Neural-network predictions for materials that may not exist (not calculations).

When the bismuth platinum copper germanide BiPtCuGe<sub>2</sub> (I-4m2) is calculated with ML-DFT (r2SCAN), the E<sub>f</sub> is -0.1 eV/atom.

We ran ML-DFT-PBEsol on MnNi72Mg23 (P1) and found that its E<sub>f</sub> is -0.1 eV/atom.

We ran ML-r2SCAN+rVV10 on Sr7Ge3N (P-3m1) and found that its E<sub>f</sub> is -0.6 eV/atom.

When the scandium ruthenium telluride Sc<sub>4</sub>RuTe (P2<sub>1</sub>/m) is calculated with ML-DFT (r2SCAN), the E<sub>f</sub> is -0.7 eV/atom.

When As1 Ba2 Bi2 Ca2 Te5 (I4/mmm) is calculated with ML-r2SCAN+rVV10, the E<sub>f</sub> is -1.3 eV/atom.

We ran ML-DFT (r2SCAN) on the plutonium cobalt boride PuCo<sub>3</sub>B<sub>2</sub> (P6/mmm) and found that its E<sub>f</sub> is -0.4 eV/atom.

We ran ML-r2SCAN+U on Ac₂FeMoO₆ (P4/mmm) and found that its E<sub>f</sub> is -2.9 eV/atom.

When Be1 Br1 Cl1 (P-1) is calculated with ML-r2SCAN+rVV10, the E<sub>f</sub> is -1.4 eV/atom.

When Ca12La3Ni4PbO32 (P1) is calculated with ML-r2SCAN+U, the E<sub>f</sub> is -2.3 eV/atom.

We ran ML-DFT (r2SCAN) on SrTaTeO6 (Pban) and found that its E<sub>f</sub> is -2.4 eV/atom.

We ran ML-r2SCAN+U on Ce1 Cu1 K2 Mn1 O5 (Pm) and found that its E<sub>f</sub> is -2.2 eV/atom.

When Sn<sub>8</sub>GaAl<sub>2</sub> intermetallic (P2<sub>1</sub>/m) is calculated with ML-DFT (r2SCAN), the E<sub>f</sub> is 0.1 eV/atom.

When Ca3 Cr3 F22 O2 Ti4 (P-1) is calculated with ML-r2SCAN+U, the E<sub>f</sub> is -3.6 eV/atom.

We ran ML-DFT (r2SCAN) on Ca<sub>2</sub>CuW<sub>3</sub> intermetallic (Fmmm) and found that its E<sub>f</sub> is 0.2 eV/atom.

We ran ML-r2SCAN+U on the rubidium protactinium vanadium oxide RbPaVO<sub>4</sub> (Imma) and found that its E<sub>f</sub> is -2.9 eV/atom.

We ran ML-DFT (r2SCAN) on the lead hafnium nitride PbHfN<sub>2</sub> (P3m1) and found that its E<sub>f</sub> is -0.9 eV/atom.